These calculated values have been blurred a little, so none is exact

When the Ca_Al-Hf_Al pair in wurtzite AlN is calculated with approximate HSE06, the energy gain upon Ca_Al(-1) + Hf_Al(0) → Ca_Al–Hf_Al(-1) is 0.65 eV.

We ran approximate HSE06 on the Mg_Sc-Si_Sc pair in bixbyite Sc2O3 and found that its binding energy of the pair in charge state +1 is 0.74 eV.

We ran approximate HSE06 on Lu on Hf's site next to Ti on Hf's site in monoclinic HfO2 and found that its ε(+2/+1) above the valence band maximum is 0.01 eV.

We ran approximate r2SCAN on diffusing Zn interstitials in charge state +2 in quartz-type GeO2 and found that its migration barrier (along [0 0 1]) is 0.37 eV.

We ran approximate HSE06 on Zr at an In site beside a F atom occupying an O site in c-In2O3 and found that its complex binding energy, F_O(+1) + Zr_In(+1) → F_O–Zr_In(+2) is -0.48 eV.

When a complex of sulfur at a phosphorus site and a missing indium atom in zinc-blende InP is calculated with approximate HSE06 (remark: S_P–v_In(+4) can rearrange into a lower defect; the host may rearrange around S_P–v_In(+4); S_P–v_In(+1) can rearrange into a lower defect; S_P–v_In can rearrange into a lower defect; at or just beyond a band edge in HSE06), the ε(+4/+1) referenced to the valence band edge is -0.59 eV.

We ran approximate HSE06 on Sr substituting for Hf with the Sc_Hf substitutional defect as its nearest neighbour in Hf0.5Zr0.5O2 in hafnia's polar orthorhombic form, with Hf and Zr in alternate (001) planes (remark: the host may rearrange around Sc_Hf–Sr_Hf(+2); the host may rearrange around Sr_Hf(+2)) and found that its binding energy of the pair in charge state +2 is 0.37 eV.

We ran approximate HSE06 on the first-neighbour pair formed by F at an interstitial site and Na substituting for Ca in fluorite CaF2 and found that its transition level above valence band (+1/0) is 0.55 eV.

When As at a site normally held by C in the first coordination shell of a single N atom replacing C in diamond (C) is calculated with approximate HSE06, the association energy for As_C(+1) + N_C(+1) → As_C–N_C(+2) is -0.79 eV.

We ran approximate r2SCAN on interstitial Ga with charge +1 in bulk 2H-WS2 (remark: r2SCAN's barrier changed by -0.15 eV from the smaller supercell to the larger, so it may not be converged in the cell's size) and found that its migration barrier (within the (0 0 1) plane) is 1.22 eV.

We ran approximate HSE06 on an interstitial H atom immediately neighbouring an interstitial H atom in orthorhombic Si2N2O and found that its E_C − ε(+2/0) is 4.86 eV.

When B replacing a Si atom paired with a La atom occupying a Hf site in HfSiO4 (I41/amd) is calculated with approximate HSE06, the binding energy of the pair in charge state 0 is 1.45 eV.

We ran approximate HSE06 on C at a site normally held by Al and a single Mg atom replacing Al on neighbouring sites in α-Al2O3 and found that its binding energy (positive if they attract) (between neutral defects) is 5.25 eV.

We ran approximate r2SCAN on In on interstitial sites with charge +1 in ZnS (zinc-blende) and found that its energy barrier for diffusion (excluding formation) (in all three dimensions) is 0.33 eV.

When one Al atom in place of a host B atom and substitutional Al on the B site on neighbouring sites in bulk hexagonal BN is calculated with approximate HSE06 (remark: Al_B–Al_B(0) has rearranged away from the named sites), the transition level above valence band (+1/0) is 0.22 eV.

We ran approximate HSE06 on a single Mg vacancy with Ga substituting for Mg as its nearest neighbour in rock-salt MgO and found that its thermodynamic -1/-3 level above the valence band is 6.21 eV.

When the Nb_Zr substitutional defect immediately neighbouring substitutional Cl on the O site in monoclinic ZrO2 is calculated with approximate HSE06, the E_C − ε(+4/+2) is 4.93 eV.

When a single Ga atom replacing Sn as a nearest neighbour of one Ga atom in place of a host Sn atom in rutile SnO2 (P42/mnm) is calculated with approximate HSE06, the pair binding energy at total charge 0 is 1.01 eV.

When Li on Zn's site next to a vacancy of In in InGaZnO4 (P2/m) (an ordered alloy) is calculated with approximate HSE06 (remark: Li_Zn–v_In(0) can rearrange into a lower defect; the host may rearrange around Li_Zn–v_In(0); Li_Zn–v_In can rearrange into a lower defect; the host may rearrange around v_In(0)), the charge-neutral pair binding energy is 0.82 eV.

We ran approximate r2SCAN on Mg on Ga moving with a neighbouring V_Ga in charge state -4 in zinc-blende GaSb (remark: The guest and the vacancy have formal charges of one sign, so they may repel, and be kept together only by the definition; In r2SCAN a form with the empty site further from the guest, or the host further rearranged, lies up to 0.1 eV below the lowest compact form; The r2SCAN search in 128 sites also met a path whose top is at only about 1.6 eV) and found that its migration enthalpy (in all three dimensions) is 2.4 eV.

When Ge in place of one Si atom next to Hf substituting for Si in α-quartz SiO2 (P3221) is calculated with approximate HSE06, the stabilization energy of the pair in Ge_Si(0) + Hf_Si(0) → Ge_Si–Hf_Si(0) is -0.02 eV.

We ran approximate HSE06 on As on the Si sublattice next to O at an interstitial site in 4H-SiC and found that its binding energy for all-neutral constituents is 0.19 eV.

We ran approximate HSE06 on P interstitial [+5] in LiTaO3 (R3c) (rhombohedral) (remark: In r2SCAN a form with the displaced host atom further from the guest, or the host further rearranged, lies up to 1.1 eV below the lowest compact form; The lowest form's or the saddle's largest moves, in the smaller cell and then in HSE06, add up to over 0.8 Å, so HSE06's value is less sure) and found that its migration barrier (in all three dimensions) is 2.42 eV.

We ran approximate HSE06 on interstitially diffusing Ca in the +2 charge state in CdTe (zinc-blende) and found that its migration enthalpy (in all three dimensions) is 0.95 eV.

We ran approximate HSE06 on a sulfur atom occupying a nitrogen site beside phosphorus at a nitrogen site in wurtzite GaN and found that its pair binding energy for a Fermi level at the valence band's top is -0.25 eV.

We ran approximate HSE06 on a complex of nitrogen at an oxygen site and a lanthanum vacancy in rhombohedral LaAlO3 and found that its +2/+1 ionization level above the VBM is 1.62 eV.

When a nearest-neighbor pair of the Te vacancy and the Te vacancy in ZnTe (F-43m) is calculated with approximate HSE06 (remark: v_Te–v_Te can rearrange into a lower defect; v_Te can rearrange into a lower defect), the binding energy (positive if they attract) (Fermi level at the valence band's top) is -1.18 eV.

When one Na atom in an interstitial position paired with the Au-on-Si substitution at nearest-neighbour distance in diamond cubic Si (Fd-3m) is calculated with approximate HSE06, the transition level for -1/-2 relative to the VBM is 1.6 eV.

We ran approximate r2SCAN on the Mn interstitial in charge state +2 in SnO (tetragonal, unpaired electrons: 5) and found that its migration barrier (within the (0 0 1) plane) is 0.29 eV.

We ran approximate HSE06 on a vacancy on the Ga site beside S on the As site in In0.5Ga0.5As, with In and Ga in alternate (001) planes (the real alloy is mostly random) (remark: v_Ga can rearrange into a lower defect) and found that its pair binding energy (S_As(+1) + v_Ga(-2) → S_As–v_Ga(-1)) is 1.19 eV.

We ran approximate HSE06 on a nearest-neighbor pair of a H interstitial and a Li atom occupying a Ga site in beta-Ga2O3 (remark: the host may rearrange around Li_Ga–H_i(+2)) and found that its location of ε(+2/+1) above the valence band edge is 0.78 eV.

When substitutional Ti on the Si sublattice in β-Si3N4 (P63/m) is calculated with approximate HSE06, the transition level above valence band (0/-1) is 3.65 eV.